Machine-learning estimates, not calculations

1. P-6m2 TaN(10-11) on P63/mmc Li3As(0001): estimated r2SCAN+rVV10 (remark: this method failed a lab check: work of separation) work of separation 1.97 J/m²
2. Fm-3m CaF2(110) on Fddd Sc2Se3(001): estimated r2SCAN+rVV10 work of separation 0.84 J/m²
3. niobium monoxide-structured NbO(110)/Al(111) interface: estimated r2SCAN+rVV10 (remark: this method has passed no lab check, and failed one on pairs that react) work of separation 2.93 J/m²
4. B-terminated rhenium diboride-structured ReB₂(0001)/Ir(111) interface: estimated r2SCAN+rVV10 (remark: this method has passed no lab check, and failed one on pairs that react) work of separation 3.25 J/m²
5. Ca₂Ta₂O₇(110) on top of HfS₃(001): estimated r2SCAN+rVV10 work of separation 0.29 J/m²
6. NdHg(110) on top of Ti₂AlN(0001): estimated r2SCAN+rVV10 work of separation 2.9 J/m²
7. Zr(0001) on top of LaPb₃(100): estimated r2SCAN+rVV10 work of separation 2.35 J/m²
8. MgAu(111) on top of Pt(111): estimated r2SCAN+rVV10 work of separation 3.15 J/m²
9. Ni₃Se₂(112̄0) on top of SrHg(100): estimated r2SCAN+rVV10 work of separation 2.27 J/m²
10. NbAu₂(101̄0) on top of cubic ZrO₂(111): estimated r2SCAN+rVV10 (remark: this method failed a lab check: work of separation) work of separation 2.16 J/m²
11. Cmc21 Cs2Se3(010) on Fd-3m ZnAl2O4(100): estimated r2SCAN+rVV10 work of separation 0.9 J/m²
12. F-43m SiGe(110) on Fm-3m CaSe(100): estimated r2SCAN+rVV10 work of separation 0.46 J/m²
13. TiIr₃(100) on top of KBr(110): estimated r2SCAN+rVV10 (remark: this method failed a lab check: work of separation) work of separation 0.64 J/m²
14. ScS(100) on top of Ni₃B(010): estimated r2SCAN+rVV10 work of separation 2.73 J/m²
15. Pm-3m VRh3(110) on C2/m Pt3Si(110): estimated r2SCAN+rVV10 work of separation 4.34 J/m²
16. Pd₂B(101) on top of Pd₃B(001): estimated r2SCAN+rVV10 work of separation 2.84 J/m²
17. MoP₂(010) on top of TiGa₃(112): estimated r2SCAN+rVV10 work of separation 1.96 J/m²
18. NiAl(110) on MgF2(101) (rutile structure): estimated r2SCAN+rVV10 (remark: this method failed a lab check: a work of adhesion's change between two substrates) work of separation 0.52 J/m²
19. BaF₂(110) on top of ZnSnAs₂(110): estimated r2SCAN+rVV10 work of separation 0.62 J/m²
20. NiSb₂(110) on top of Nb₄O₅(100): estimated r2SCAN+rVV10 work of separation 2.65 J/m²
21. Pnma Ru4Si3(001) on Cmce KO(110): estimated r2SCAN+rVV10 (remark: this method failed a lab check: work of separation) work of separation 2.09 J/m²
22. YB₂(101̄1) on top of Au(110): estimated r2SCAN+rVV10 work of separation 2.77 J/m²
23. GaAs(110) on top of SrCN₂(011̄2): estimated r2SCAN+rVV10 work of separation 0.91 J/m²
24. Hf₃AlN(001) on top of MnBi(101̄0): estimated r2SCAN+rVV10 work of separation 1.83 J/m²